These calculated values have been blurred a little, so none is exact.

Checked the approximate DFT (r2SCAN) vacancy formation energy for the indium–vacancy pair moving on the silver sublattice in Ag and got 1.10 eV.
Going by approximate DFT (r2SCAN), the vacancy formation energy for the platinum–vacancy pair moving on the molybdenum sublattice in Mo should be 3.02 eV.
Estimated vacancy formation energy for vanadium migration by the vacancy mechanism in W (Im-3m, bcc, on W's site, paired with a vacancy of W) (approximate DFT (r2SCAN)): 3.25 eV.
When the tantalum–vacancy pair moving on the copper sublattice in Cu is treated with approximate DFT (r2SCAN), the vacancy formation energy is about 1.0 eV.
Checked the approximate DFT (r2SCAN) vacancy formation energy for the tungsten–vacancy pair moving on the molybdenum sublattice in Mo and got 3.0 eV.
Q: What is the approximate DFT (r2SCAN) vacancy formation energy for the platinum–vacancy pair moving on the iridium sublattice in Ir? A: about 1.6 eV.
The vacancy formation energy obtained with approximate DFT (r2SCAN) for the titanium–vacancy pair moving on the rhodium sublattice in Rh is 1.89 eV.
The vacancy formation energy that approximate DFT (r2SCAN) assigns to the zinc–vacancy pair moving on the titanium sublattice in hcp Ti is 3.0 eV.
